{"formula": "ReCoOs2", "sg": "Cmcm", "xc": "ML-r²SCAN", "predicted bandgap energy [eV]": 0.0}
{"formula": "RbTlF4", "sg": "Pmmn", "xc": "ML-r2SCAN+rVV10", "predicted bandgap energy [eV]": 3.2}
{"formula": "cubic Cu6 Y2 Zn1", "sg": "Fd-3m", "xc": "ML-r²SCAN", "predicted bandgap energy [eV]": 0.0}
{"formula": "orthorhombic Au2 Ga3 Y4 Zn2", "sg": "Pmmn", "xc": "ML-DFT-LDA", "predicted bandgap energy [eV]": 0.0}
{"formula": "rhombohedral Fe4 Se1", "sg": "R-3m", "xc": "ML-r2SCAN+rVV10", "predicted bandgap energy [eV]": 0.0}
{"formula": "orthorhombic As2 La11 N5 Sb7", "sg": "Immm", "xc": "ML-r2SCAN+rVV10", "predicted bandgap energy [eV]": 0.0}
{"formula": "orthorhombic Al3 Hf1 Mn1 Mo1 Nb1", "sg": "Pmmn", "xc": "ML-r²SCAN", "predicted bandgap energy [eV]": 0.0}
{"formula": "NaPO3NH3", "sg": "R-3", "xc": "ML-r2SCAN+rVV10", "predicted bandgap energy [eV]": 5.7}
{"formula": "triclinic Ca3 La10 Mg2 N20 Zr5", "sg": "P1", "xc": "ML-r²SCAN", "predicted bandgap energy [eV]": 0.8}
{"formula": "hexagonal Al1 Cu3 La2", "sg": "P63/mmc", "xc": "ML-r²SCAN", "predicted bandgap energy [eV]": 0.0}
{"formula": "monoclinic Al1 C5 Co2 Hf5 Pb2", "sg": "Pm", "xc": "ML-r²SCAN", "predicted bandgap energy [eV]": 0.0}
{"formula": "orthorhombic As1 La2 Si1", "sg": "Cmcm", "xc": "ML-r²SCAN", "predicted bandgap energy [eV]": 0.0}
{"formula": "tetragonal K2 Mg30 O39 Zn8", "sg": "P-4m2", "xc": "ML-r²SCAN", "predicted bandgap energy [eV]": 2.7}
{"formula": "tetragonal La1 Sn1 V1", "sg": "P4/nmm", "xc": "ML-r²SCAN", "predicted bandgap energy [eV]": 0.0}
{"formula": "AgSbTe", "sg": "I41md", "xc": "ML-r²SCAN", "predicted bandgap energy [eV]": 0.0}
{"formula": "TaNbAu", "sg": "P21/m", "xc": "ML-r²SCAN", "predicted bandgap energy [eV]": 0.0}
{"formula": "orthorhombic Cs2 F7 Ni2 Tl1", "sg": "Cmmm", "xc": "ML-r2SCAN+U+rVV10", "predicted bandgap energy [eV]": 4.2}
{"formula": "cubic Ni3Se4 (trinickel tetraselenide)", "sg": "Fd-3m", "xc": "ML-r²SCAN", "predicted bandgap energy [eV]": 0.0}
{"formula": "orthorhombic Cs2 Li1 Nb1 S4", "sg": "Imm2", "xc": "ML-r²SCAN", "predicted bandgap energy [eV]": 2.7}
{"formula": "rhombohedral B2 La1 N3 Zr4", "sg": "R-3m", "xc": "ML-GGA-PBEsol", "predicted bandgap energy [eV]": 0.0}
{"formula": "monoclinic C5H5NCl2", "sg": "P21/m", "xc": "ML-r2SCAN+rVV10", "predicted bandgap energy [eV]": 2.9}
{"formula": "Mg3Ni2Rh2W", "sg": "P-3m1", "xc": "ML-r²SCAN", "predicted bandgap energy [eV]": 0.0}
{"formula": "TaGa2Ge2", "sg": "Pnma", "xc": "ML-r²SCAN", "predicted bandgap energy [eV]": 0.0}
{"formula": "triclinic C11H15NS3", "sg": "P-1", "xc": "ML-r2SCAN+rVV10", "predicted bandgap energy [eV]": 2.3}
{"formula": "orthorhombic Co1 Fe3 Os12", "sg": "Ama2", "xc": "ML-r²SCAN", "predicted bandgap energy [eV]": 0.0}
{"formula": "tetragonal Hf2 Nb1 Sc2 Si3", "sg": "P4/mbm", "xc": "ML-r²SCAN", "predicted bandgap energy [eV]": 0.0}
{"formula": "monoclinic C1 Ga14 La2", "sg": "C2/m", "xc": "ML-r²SCAN", "predicted bandgap energy [eV]": 0.0}
{"formula": "monoclinic Ag6 Ba6 Ge4 Pd10 Zn9", "sg": "C2/m", "xc": "ML-r²SCAN", "predicted bandgap energy [eV]": 0.0}
{"formula": "Sb2(PO4)3", "sg": "R-3", "xc": "ML-r2SCAN+U", "predicted bandgap energy [eV]": 0.3}
{"formula": "orthorhombic Br2 Cl1 Rb1 Sr1", "sg": "Cmm2", "xc": "ML-r2SCAN+rVV10", "predicted bandgap energy [eV]": 5.1}
{"formula": "CuMn3Sn2O8", "sg": "R3m", "xc": "ML-r²SCAN", "predicted bandgap energy [eV]": 0.0}
{"formula": "tetragonal Ni1 Ru1", "sg": "P4/nmm", "xc": "ML-r²SCAN", "predicted bandgap energy [eV]": 0.0}